Compound & Space group & Method & Excess of the least direct gap over the band gap by DD-r2SCANH [eV] \\
\hline
tetragonal ZrAl$_2$ZnAs$_4$ & I$\bar{4}$2m, tetragonal & ML-DD-r²SCANH with spin-orbit coupling & 0.176 \\